Estimated by a model fitted to DFT

Calculations on cubic CdS(110)/ScNiSb(100) with estimated r2SCAN+rVV10 yield a work of separation of 1.1 J/m².

Calculations on Fm-3m LaTe(100) on Cmm2 V2MoO8(010) with estimated r2SCAN+rVV10 (remark: this method failed a lab check: work of separation) yield a work of separation of 2.8 J/m².

With estimated r2SCAN+rVV10, we obtain for TiH2(101)/In6WO12(0001) (remark: this method failed a lab check: work of separation) a work of separation of 1.8 J/m².

Calculations on CaMgC2O6(10-14)/BaSnF6(01-12) with estimated r2SCAN+rVV10 yield a work of separation of 0.8 J/m².

Calculations on TiTc(100)/PdHg(101) with estimated r2SCAN+rVV10 yield a work of separation of 2.9 J/m².

Calculations on LaRu2(110)/La4O4Se3(110) with estimated r2SCAN+rVV10 (remark: this method failed a lab check: work of separation) yield a work of separation of 2.4 J/m².

Calculations on SrTl(110)/SrN6(001) with estimated r2SCAN+rVV10 (remark: this method failed a lab check: work of separation) yield a work of separation of 0.8 J/m².

Calculations on Cu2ZnSnS4(100)/Ca3Ti2O7(100) with estimated r2SCAN+rVV10 yield a work of separation of 0.3 J/m².